Estimates, from a fitted model

# ML-estimated workfunction [eV]
P2SnO6, 5.1
triclinic Sb2H4MnF16 [P-1, triclinic], 5.7
Tb2MnSe4, 4.4
RbNa4C3SeO7, 4.0
TmCuPd2, 4.1
As0.99Sb0.01, 4.7
Zn1.39Sn0.61N2, 4.7
Er5Si3, 3.2
Sc0.3B0.7, 4.0
Ir4Mo, 5.4
Ag17Te18, 5.0
AlB6, 4.8
GeSb2Se6, 5.3
TlYSe2, 3.9
PbSn1.5Sb0.5Te4, 5.0
CeB12, 3.3